Q: What does ML-r²SCAN give for Nb₂Ca₈Hf (C2/m)?
A: The ε_2^inter(0.75 eV) is 44.6.

Q: What does ML-r²SCAN give for B3W2Mo (Cmmm)?
A: The ε_2^inter(0.75 eV) is 60.

Q: What does ML-r²SCAN give for GaPd₅ (Cmcm)?
A: The ε_2^inter(0.75 eV) is 63.

Task: estimate the ML-r²SCAN result for AlHf₂N (R-3m).
Answer: ε_2^inter(0.75 eV) 23.8

Task: estimate the ML-r²SCAN result for SrNiLi (P21/c).
Answer: ε_2^inter(0.75 eV) 38.4

Task: estimate the ML-r²SCAN result for MoTaO₆ (Fm-3m).
Answer: ε_2^inter(0.75 eV) 1.81

Task: estimate the ML-r²SCAN result for NiZr₃Ge₃ (C2/m).
Answer: ε_2^inter(0.75 eV) 40.9

Q: What does ML-r²SCAN give for Au₃Ca₂ (Immm)?
A: The ε_2^inter(0.75 eV) is 30.2.

Q: What does ML-r2SCAN+rVV10 give for Bi₂AsTe (R-3m)?
A: The ε_2^inter(0.75 eV) is 50.8.

Q: What does ML-r²SCAN give for Zr2MnC3 (P-3m1)?
A: The ε_2^inter(0.75 eV) is 35.7.

Task: estimate the ML-r²SCAN result for ScRhCaGe₂ (I-4m2).
Answer: ε_2^inter(0.75 eV) 19.8

Q: What does ML-r²SCAN give for Mg2ZnSi9Ni9Rh3 (Cmmm)?
A: The ε_2^inter(0.75 eV) is 39.7.